Machine-learning estimates, not calculations

We ran surrogate r2SCAN+rVV10 on monoclinic ZrTe3(001) grown on trigonal Sc2C(0001) and found that its separation work is 2.24 J/m^2.
When cubic NiAl(110) grown on hexagonal NbSe2(0001) is calculated with surrogate r2SCAN+rVV10, the separation work is 1.14 J/m^2.